Estimated by a model fitted to DFT

- NiSi2(110)/Mg2Sn(110) stack: ML-r2SCAN+rVV10 (remark: this method failed a lab check: work of separation) interfacial work of separation 1.4 J m⁻²
- HfMo2(110)/Fe4N(110) stack: ML-r2SCAN+rVV10 interfacial work of separation 4.9 J m⁻²
- Pm-3m YZn(110) on Fd-3m LuRh2(100): ML-r2SCAN+rVV10 interfacial work of separation 3.6 J m⁻²
- TaN(10-10) [P-62m]/YCu5(0001) stack: ML-r2SCAN+rVV10 interfacial work of separation 3.7 J m⁻²
- TaB2(10-11)/LuPd(110) stack: ML-r2SCAN+rVV10 interfacial work of separation 2.9 J m⁻²
- Ag(110)/SrAgP(10-10) stack: ML-r2SCAN+rVV10 (remark: this method failed a lab check: work of separation) interfacial work of separation 1.3 J m⁻²
- Cmcm HfGe2(010) on Pnma PtGe(001): ML-r2SCAN+rVV10 interfacial work of separation 2.4 J m⁻²
- P213 CoSi(100) on I4/mmm TiGa3(001): ML-r2SCAN+rVV10 interfacial work of separation 3.2 J m⁻²
- Pnma Cr3C(011) on Fm-3m SrO(100): ML-r2SCAN+rVV10 (remark: this method failed a lab check: work of separation) interfacial work of separation 1.5 J m⁻²
- Ta2Te3(20-1)/MgF2(101) stack: ML-r2SCAN+rVV10 (remark: this method failed a lab check: work of separation) interfacial work of separation 0.2 J m⁻²
- TaS3(10-2)/TiC(100) stack: ML-r2SCAN+rVV10 interfacial work of separation 0.5 J m⁻²
- CoSi(100)/Mo5Ge3(100) stack: ML-r2SCAN+rVV10 interfacial work of separation 2.7 J m⁻²
- V3Sb(100)/ZrB2(10-11) stack: ML-r2SCAN+rVV10 interfacial work of separation 3.7 J m⁻²
- ScRh3(100)/SnTe(100) stack: ML-r2SCAN+rVV10 (remark: this method failed a lab check: work of separation) interfacial work of separation 3 J m⁻²
- YB12(111)/Ti(0001) stack: ML-r2SCAN+rVV10 interfacial work of separation 8.7 J m⁻²
- rhombohedral Al2O3(01-12)/Na2Te(110) stack: ML-r2SCAN+rVV10 interfacial work of separation 0.5 J m⁻²
- I-42d AgGaS2(101) on F-43m AlSb(110): ML-r2SCAN+rVV10 interfacial work of separation 0.9 J m⁻²
- Ru(10-10)/BeTe(110) stack: ML-r2SCAN+rVV10 (remark: this method failed a lab check: work of separation) interfacial work of separation 2 J m⁻²
- AuSn4(010)/BaH2(001) stack: ML-r2SCAN+rVV10 (remark: this method failed a lab check: work of separation) interfacial work of separation 0.8 J m⁻²
- RbSmO2(10-11)/BeO(10-10) stack: ML-r2SCAN+rVV10 interfacial work of separation 0.3 J m⁻²
- LuMg(110)/AuSn(0001) stack: ML-r2SCAN+rVV10 interfacial work of separation 3 J m⁻²
- Cs2O(10-14)/ZnAl2O4(100) stack: ML-r2SCAN+rVV10 interfacial work of separation 1.8 J m⁻²
- ScSb(100)/SrBi2O4(100) stack: ML-r2SCAN+rVV10 (remark: this method failed a lab check: work of separation) interfacial work of separation 0.6 J m⁻²
- P-6m2 MoP(10-10) on Fd-3m LiGa(111): ML-r2SCAN+rVV10 interfacial work of separation 1.5 J m⁻²
- BaSi2O5(100)/BaMg2As2(0001) stack: ML-r2SCAN+rVV10 interfacial work of separation 0.7 J m⁻²
- Pt2Si(112)/LaOCl(001) stack: ML-r2SCAN+rVV10 (remark: this method failed a lab check: work of separation) interfacial work of separation 0.4 J m⁻²
- Fm-3m Ir(111) on I41/amd YSi2(001): ML-r2SCAN+rVV10 interfacial work of separation 4.5 J m⁻²
- Hf(0001) coating on Hf-terminated orthorhombic perovskite-structured SrHfO3(101): ML-r2SCAN+rVV10 (remark: this method failed a lab check: a work of adhesion's change between two substrates) interfacial work of separation 2 J m⁻²
- Pnma SrH2(001) on P63/mmc BaAgSb(10-12): ML-r2SCAN+rVV10 interfacial work of separation 0.7 J m⁻²
- MoSi2(101)/Rb2O(111) stack: ML-r2SCAN+rVV10 (remark: this method failed a lab check: work of separation) interfacial work of separation 0.8 J m⁻²
- IrGe(011)/Hf5Te4(110) stack: ML-r2SCAN+rVV10 interfacial work of separation 1.8 J m⁻²
- LiTl(110)/LaCd(100) stack: ML-r2SCAN+rVV10 interfacial work of separation 1.5 J m⁻²